Crystal  Symmetry  Theory  Polaron effective mass mp* (holes) [m_e]
NaCoS2  R-3m, No. 166  ML-DFT (r2SCAN)  3.11